Crystal & Symmetry & Theory & Result \\
\hline
WB$_{2}$/AlGaAs$_{2}$(110) & - & ML-r2SCAN & interface energy E$_{int}$ 1.8 J/m^2 \\
MgAl$_{2}$Se$_{4}$ & #97 & ML-r2SCAN & effective mass of electrons 0.3 m_e \\